Machine-learning estimates, not calculations

monoclinic HfO2 (P21/c), Li on Hf's site next to Li on Hf's site | surrogate HSE06 | binding energy at E_F = mid-gap -1.58 eV
bixbyite In2O3 (Ia-3), Al on In's site next to Be on In's site | ML-HSE06 | fixed-charge binding energy (q = 0) 0.15 eV
zinc-blende InP, C_In substitutional defect directly beside substitutional Si on the In site | surrogate HSE06 | energy gain upon C_In(+1) + Si_In(+1) → C_In–Si_In(+2) -0.07 eV
hafnon, HfSiO4, manganese atom at an interstitial site beside a vacant oxygen site | ML-estimated HSE06 | binding energy (positive if they attract) (between neutral defects) 1.39 eV